Neural-network predictions for materials that may not exist:

crystal	functional	remark	density [g/cc]
non-crystalline IGTO (Ga:Sn:In = 44:38:18)	ML-r2SCAN+rVV10	a learned potential made the glass	6.18
non-crystalline S-Se-Ge-Ga (22 at.% Se, 17 at.% Ge and 13 at.% Ga, balance S)	ML-r2SCAN+rVV10	a learned potential made the glass	3.32